| compound | theory | remark | work of separation [J/m²] |
|---|---|---|---|
| NbP (001) (I41md)/Bi2SiO5 (110) (Cmc21) interface | ML-r2SCAN+rVV10 | this method failed a lab check | 2.71 |
| CaGeN2 (001) (I-42d)/GaN (110) (F-43m) interface | ML-r2SCAN+rVV10 | this method failed a lab check | 2.78 |
| Li2PdO2 (011) (Immm)/MgTiO3 (0001) (R-3) interface | ML-r2SCAN+rVV10 | this method failed a lab check | 1.66 |
| Ag3Sn (001) (Pmmn)/Y2C3 (100) (I-43d) interface | ML-r2SCAN+rVV10 | this method failed a lab check | 1.59 |
| SrMg2N2 (0001) (P-3m1)/Cu (111) (Fm-3m) interface, coincidence cell 4 | ML-r2SCAN+rVV10 | this method failed a lab check | 1.56 |
| I4/mcm Ir3Si(001) on I4/mmm Ba2ZrO4(110), fit 2 | ML-r2SCAN+rVV10 | this method failed a lab check | 1.68 |
| BaSiF6 (11-20) (R-3m)/Pd3Te2 (010) (Cmcm) interface | ML-r2SCAN+rVV10 | this method failed a lab check | 0.37 |
| LiPd (10-11) (P-6m2)/RbCaF3 (100) (Pm-3m) interface | ML-r2SCAN+rVV10 | this method failed a lab check | 0.83 |
| TaO2 (110) (P42/mnm)/CaCN2 (11-20) (R-3m) interface | ML-r2SCAN+rVV10 | this method failed a lab check | 1.17 |
| MgBr2 (0001) (P-3m1)/RbCl (100) (Fm-3m) interface, coincidence cell 2 | ML-r2SCAN+rVV10 | this method failed a lab check | 0.15 |
| ZrIr3 (110) (Pm-3m)/NbRh3 (111) (Pm-3m) interface | ML-r2SCAN+rVV10 | this method failed a lab check | 5.58 |
| CdF2 (110) (Fm-3m)/Ag2BaS2 (0001) (P-3m1) interface | ML-r2SCAN+rVV10 | this method failed a lab check | 0.78 |
| TiGe2 (111) (Fddd)/AlTi4N3 (0001) (P63/mmc) interface | ML-r2SCAN+rVV10 | this method failed a lab check | 3.82 |
| SiC (110) (F-43m)/ZnGeN2 (100) (Pna21) interface | ML-r2SCAN+rVV10 | this method failed a lab check | 3.17 |
| C2/c Pd5B2(201) on Fm-3m Ir2P(110) | ML-r2SCAN+rVV10 | this method failed a lab check | 3.44 |
| AlInP2 (112) (P-4m2) [zincblende (110)]/Ge2Sb2Te5 (0001) (P-3m1) interface | ML-r2SCAN+rVV10 | this method failed a lab check | 0.30 |